Surrogate-model predictions

cubic HoTl(111) with a B2 TbMg(100) overlayer; surrogate r2SCAN+rVV10; work of separation 2.37 J/m²
F-43m ScNiBi(110) on P21/c As2Se3(010); surrogate r2SCAN+rVV10; work of separation 1.22 J/m²
Fm-3m ScSe(100) on C2/m TiO(20-1); surrogate r2SCAN+rVV10; work of separation 1.19 J/m²
orthorhombic Pd7Se4(100) with a CsCl-type NdHg(100) overlayer; surrogate r2SCAN+rVV10; work of separation 3.65 J/m²